Rough figures, taken from calculations and perturbed at random

Formula, Symmetry, Case, Functional, Remark, Result
wurtzite aluminum nitride, No. 186, Li–Hf defect pair (LiAl–HfAl), approximate HSE06, -, (1+/0) level relative to the valence band maximum 0.25 eV
4H-silicon carbide, -, substitutional O impurity at the C site (OC), approximate HSE06, -, (2+/1+) level relative to the valence band maximum 1.79 eV
InGaZnO4, P2/m, "Mg on Zn's site next to W on In's site, an ordered alloy", approximate HSE06, -, (2+/1+) level relative to the valence band maximum 2.72 eV
MgO (magnesium oxide), No. 225, vacancy–Ga defect pair (VMg–GaMg), approximate HSE06, -, acceptor ionization energy (0/1-) 0.74 eV
theta-alumina, -, N–Mg defect pair (NO–MgAl), approximate HSE06, -, (1-/2-) level relative to the valence band maximum 3.55 eV
h-BN, P63/mmc, C on B's site next to Mg on B's site, approximate HSE06, C_B–Mg_B(-2) has rearranged away from the named sites, (0/2-) level relative to the valence band maximum 4.61 eV
diamond cubic Si, Fd-3m, vacancy of Si next to interstitial Li, approximate HSE06, the atom fills the vacancy, acceptor ionization energy (0/1-) 0.62 eV
monoclinic HfO2, P21/c, C on O's site next to Nb on Hf's site, approximate HSE06, -, (3+/2+) level relative to the valence band maximum 2.93 eV
ordered Hf0.5Zr0.5O2, No. 7, "Ta–C defect pair (TaHf–CO), chemically ordered alloy", approximate HSE06, the host may rearrange around C_O–Ta_Hf(+7); C_O–Ta_Hf(+7) may not be converged, (7+/3+) level relative to the valence band maximum 2.42 eV
ZB gallium arsenide, -, vacancy–Se defect pair (VGa–SeAs), approximate HSE06, -, (1-/2-) level relative to the valence band maximum 0.6 eV
monoclinic zirconia, -, Y–Mg defect pair (YZr–MgZr), approximate HSE06, the host may rearrange around Mg_Zr–Y_Zr(+1), (1+/0) level relative to the valence band maximum 0.91 eV
molybdenite (molybdenum disulfide), No. 194, sulfur–molybdenum divacancy (VS–VMo), approximate HSE06, a lower state of v_Mo–v_S(-1) may be missing, (1-/2-) level relative to the valence band maximum 0.86 eV
rutile germanium dioxide, No. 136, vacancy–Sb defect pair (VGe–SbGe), approximate HSE06, the host may rearrange around Sb_Ge–v_Ge(+3); a lower state of Sb_Ge–v_Ge(+3) may be missing; the host may rearrange around Sb_Ge–v_Ge(+1), (3+/1+) level relative to the valence band maximum -0.26 eV
hexagonal lanthanum oxide, No. 164, La monovacancy (VLa), approximate HSE06, the host may rearrange around v_La(-1), (1-/3-) level relative to the valence band maximum 1.72 eV
zinc-blende gallium phosphide, No. 216, substitutional Si impurity at the P site (SiP), approximate HSE06, -, acceptor ionization energy (0/1-) 0.21 eV
cubic Y2O3, Ia-3, N on O's site next to Si on Y's site, approximate HSE06, -, (3+/2+) level relative to the valence band maximum 2.03 eV
wurtzite GaN, P63mc, Mn on Ga's site next to a vacancy of Ga, approximate HSE06, -, (2-/3-) level relative to the valence band maximum 2.23 eV
diamond-cubic germanium, -, B–vacancy pair (VGe–BGe), approximate HSE06, -, acceptor ionization energy (0/1-) -0.08 eV
Si2N2O (disilicon dinitride oxide), No. 36, H–H defect pair (H_i–H_i), approximate HSE06, the host may rearrange around H_i–H_i(-2), (0/2-) level relative to the valence band maximum 6.1 eV
wurtzite beryllium oxide, No. 186, H–F defect pair (H_i–F_O), approximate HSE06, -, (2+/0) level relative to the valence band maximum 4.37 eV
ZnTe (zinc telluride), No. 216, Cl–Al defect pair (ClTe–AlZn), approximate HSE06, the host may rearrange around Al_Zn–Cl_Te(0); Al_Zn–Cl_Te(-2) can rearrange into a lower defect; the host may rearrange around Al_Zn–Cl_Te(-2); Al_Zn–Cl_Te can rearrange into a lower defect, (0/2-) level relative to the valence band maximum 2.48 eV
bixbyite indium oxide, -, Mg–Mg defect pair (MgIn–MgIn), approximate HSE06, the host may rearrange around Mg_In–Mg_In(+1), (1+/0) level relative to the valence band maximum 0.15 eV
HfSiO4 (hafnium silicate), No. 141, H–P defect pair (H_i–P_Si), approximate HSE06, -, (2+/0) level relative to the valence band maximum 4.51 eV
zinc-blende Si0.5Ge0.5, No. 216, "Ga–Ga defect pair (GaSi–GaSi), chemically ordered alloy", approximate HSE06, -, acceptor ionization energy (0/1-) -0.12 eV